CdZnS₂ (P3m1, No. 156); ML-DFT-r2SCAN; clamped-ion dielectric permittivity ε(∞) 5.46
amorphous Ge29Sb6Te48Se17; ML-r2SCAN+rVV10 (remark: a learned potential made the glass); E-modulus 20.8 GPa
Cu₂SiSeS₂ (Imm2, No. 44), selenium-on-sulfur antisite defect, in the growth regime where the defect forms most readily; ML-r2SCAN with HSE06 band edges (remark: further charges may be stable); formation energy (E_F = E_g/2) 0.07 eV
Sc₂ZnBIr₅Pd (I-4, No. 82); ML-DFT-r2SCAN; ω_p 3.51 eV